## Pt₂VAl [R3m]
ML-r²SCAN results
second-order elastic constant C44: 60 GPa

## Sr₂GeO₄ [P2₁/c], oxygen vacancy, at the allowed chemical potentials that minimize its formation energy
ML-r2SCAN with HSE06 band edges results
remark: further charges may be stable
defect formation energy of the 0 charge state for E_F at the valence band edge: 0.8 eV

## MgCdSb2P4 [I-4]
ML-r2SCAN+rVV10 and r2SCAN results
largest effective e_31 of a substrate-clamped film: 0.12 C/m2

## Y2HfCo4Si7 [C2]
ML-r²SCAN results
v_l: 6.6 km s⁻¹